Estimated by a model fitted to DFT

Q: What does surrogate r2SCAN+rVV10 give for Fm-3m Al(110) on Fm-3m Co2MnSi(111)?
A: The separation work is 4.31 J/m2.

Task: estimate the surrogate r2SCAN+rVV10 result for LiTl (100)/Cu2SiSe3 (010) (remark: this method failed a lab check: work of separation).
Answer: separation work 1.29 J/m2

Task: estimate the surrogate r2SCAN+rVV10 result for cesium tellurium chloride (100)/c-BN (100).
Answer: separation work 0.33 J/m2

Q: What does surrogate r2SCAN+rVV10 give for beryllium fluoride (10-11)/rubidium iodide (110)?
A: The separation work is 0.43 J/m2.

Task: estimate the surrogate r2SCAN+rVV10 result for NbRu (111)/hexagonal boron nitride (0001) (remark: this method failed a lab check: work of separation).
Answer: separation work 0.68 J/m2

Task: estimate the surrogate r2SCAN+rVV10 result for the silver (001)/magnesium diboride (10−11) interface (remark: this method has passed no lab check, and failed one on pairs that react).
Answer: ideal work of separation (W_sep) 2.02 J/m2

Task: estimate the surrogate r2SCAN+rVV10 result for Fd-3m SrPd2(100) on Fd-3m ZrW2(100).
Answer: separation work 4.18 J/m2

Q: What does surrogate r2SCAN+rVV10 give for copper monotelluride (001)/dititanium carbide (110)?
A: The separation work is 2.41 J/m2.

Q: What does surrogate r2SCAN+rVV10 give for MgAs4 (100)/rubidium selenide (110)?
A: The separation work is 0.73 J/m2.

Q: What does surrogate r2SCAN+rVV10 give for dititanium nitride (110)/silver copper sulfide (010) (remark: this method failed a lab check: work of separation)?
A: The separation work is 3.63 J/m2.

Q: What does surrogate r2SCAN+rVV10 give for ditantalum silicide (112)/copper dialuminide (110)?
A: The separation work is 4.27 J/m2.

Q: What does surrogate r2SCAN+rVV10 give for ditantalum nitride (0001)/niobium (110)?
A: The separation work is 5.35 J/m2.

Task: estimate the surrogate r2SCAN+rVV10 result for P63/mcm Ti5Si3(10-11) on P63/mmc SrCuAs(11-20) (remark: this method failed a lab check: work of separation).
Answer: separation work 1.86 J/m2

Q: What does surrogate r2SCAN+rVV10 give for P63/mmc Sm(0001) on Fd-3m YPt2(111)?
A: The separation work is 3.34 J/m2.

Q: What does surrogate r2SCAN+rVV10 give for RbTbSe2 (0001)/Sb2TeSe2 (0001)?
A: The separation work is 0.31 J/m2.

Q: What does surrogate r2SCAN+rVV10 give for chromium monoboride (021)/HfRu (110)?
A: The separation work is 5.08 J/m2.

Task: estimate the surrogate r2SCAN+rVV10 result for Pm-3m YZn(100) on R-3m LiPb(10-11).
Answer: separation work 2.48 J/m2

Task: estimate the surrogate r2SCAN+rVV10 result for Immm CsS(101) on I41/amd TiO2(101).
Answer: separation work 0.57 J/m2

Task: estimate the surrogate r2SCAN+rVV10 result for iridium (110)/rhombohedral indium monoselenide (0001) (remark: this method failed a lab check: work of separation).
Answer: separation work 1.46 J/m2

Task: estimate the surrogate r2SCAN+rVV10 result for P63/mmc PdTe(0001) on Cmcm TiSi2(021).
Answer: separation work 2.34 J/m2

Q: What does surrogate r2SCAN+rVV10 give for TaRu (111)/chromium dioxide (101)?
A: The separation work is 3.7 J/m2.

Q: What does surrogate r2SCAN+rVV10 give for Y2BiO2 (001)/terbium oxytelluride (101) (remark: this method failed a lab check: work of separation)?
A: The separation work is 1.54 J/m2.

Task: estimate the surrogate r2SCAN+rVV10 result for Co2Al9 (101)/hafnium (0001).
Answer: separation work 3.97 J/m2

Task: estimate the surrogate r2SCAN+rVV10 result for rhodium (110)/gallium phosphide (111)A (remark: this method failed a lab check: work of separation).
Answer: separation work 3.75 J/m2